Output of a DFT surrogate (not simulated directly)

- film of TiN (001) on V2O5 (001) (shcherbinaite structure): ML-r2SCAN+rVV10 with HSE06 band edges φBn 0.44 eV
- film of Pd (001) on Na2O (111) (antifluorite structure): ML-r2SCAN+rVV10 with HSE06 band edges φBn 2.50 eV